| compound | space group | case | functional | remark | result |
|---|---|---|---|---|---|
| Ni | - | Ni vacancy migration, path: the easiest | ML-r2SCAN on a learned potential's paths | - | migration barrier 1.19 eV |
| BiSn$_{2}$Ir$_{3}$ | P$\bar{6}$2m, no. 189 | - | ML-r2SCAN | - | plasma frequency 4.98 eV |
| Ca2TeO5 | C2/c | - | ML-HSE06 | - | predicted band gap 4.40 eV |
| amorphous C87H13 at 2.430 g/cm³ | - | - | ML-r2SCAN+rVV10 | a learned potential made the glass | Young's modulus 346 GPa |
| β-Ga$_{1.75}$In$_{0.25}$O$_{3}$/β-Al$_{0.25}$In$_{0.25}$Ga$_{1.5}$O$_{3}$ interface, (001) orientation, at the in-plane lattice constant of β-Al$_{0.75}$Ga$_{1.25}$O$_{3}$ | - | - | an ML model of a dielectric-dependent hybrid with spin–orbit coupling | this method failed a lab check | electron barrier from the first layer into the second 0.18 eV |
| C2H10Ga2Ge4N2O12 | P-1 | - | ML-HSE06 | - | predicted band gap 5.64 eV |
| Zr$_{0.66}$Si$_{0.34}$O$_{2}$ glass | - | - | ML-r2SCAN+rVV10 | a learned potential made the glass | Young's modulus 108 GPa |
| SnGa$_{2}$Ag | C2/c, no. 15 | - | ML-r2SCAN | - | bulk modulus 63 GPa |
| (311) GaRuCoNb surface | F$\bar{4}$3m, no. 216 | - | ML-r2SCAN | - | work function 4.08 eV |
| MgS/AlP$_{0.6875}$As$_{0.3125}$ interface, (001) orientation, at the in-plane lattice constant of Al$_{0.3125}$Ga$_{0.6875}$Sb | - | - | ML-HSE06 with spin–orbit coupling | this method failed a lab check | electron barrier from the first layer into the second -0.76 eV |
| Tl(0001)–corundum-type In$_{2}$O$_{3}$(0001) interface | - | - | ML-r2SCAN+rVV10 | this method failed a lab check | work of separation 1.05 J/m² |
| Sr$_{2}$Si$_{5}$N$_{8}$ | Cc, no. 9 | - | ML-r2SCAN | - | mean lattice thermal conductivity with one isotope of each element at 300 K by the Boltzmann equation in r2SCAN 9.5 W/(m K) |
| YInO$_{3}$/Pb$_{0.5}$Sr$_{0.5}$TiO$_{3}$ interface, (001) orientation, at the in-plane lattice constant of SrTiO$_{3}$ | - | - | an ML model of a dielectric-dependent hybrid with spin–orbit coupling | this method failed a lab check | hole barrier from the first layer into the second -0.86 eV |
| Sc$_{2}$BrF$_{5}$ | P4/mmm, no. 123 | - | ML-r2SCAN | - | bulk modulus 79 GPa |
| Sr2MgO2Te | P21/m | - | ML-r2SCAN | - | hole mass 0.94 m_e |
| amorphous W78Sb14Si8 oxide | - | - | ML-r2SCAN+rVV10 | a learned potential made the glass | formation energy -2.18 eV/atom |
| Nb | Pm$\bar{3}$n, no. 223 | dilute W dopant | ML-r2SCAN | - | heat of solution from its element 0.07 eV |
| VW3Cr4 | P4/mmm | - | ML-r2SCAN | without LO-TO splitting | highest zone-center phonon 340 cm-1 |
| Zr$_{0.79}$W$_{0.21}$O$_{2.21}$ glass | - | - | ML-r2SCAN with HSE06's shift | a learned potential made the glass; this method failed a lab check | predicted Tauc gap 4.22 eV |
| CdNa$_{2}$Ge$_{2}$Se$_{6}$ | Cc, no. 9 | - | ML-r2SCAN | - | static dielectric constant 9.4 |
| CrSr/Al$_{2}$O$_{3}$ | - | - | ML-r2SCAN | a learned potential made the glass; this method failed a lab check | effective work function 3.31 eV |
| (101) SnCaBa surface | Pnma, no. 62 | - | ML-r2SCAN | - | ionization potential 2.57 eV |
| Al$_{2}$Zn$_{2}$SrN$_{4}$ | Cm, no. 8 | - | ML-r2SCAN | without LO-TO splitting | highest zone-center phonon 762 cm-1 |
| Er$_{2}$S$_{3}$ | C2, no. 5 | temperature: 300 | ML-r2SCAN | - | mean lattice thermal conductivity with one isotope of each element at 300 K by the Boltzmann equation in r2SCAN 4.0 W/(m K) |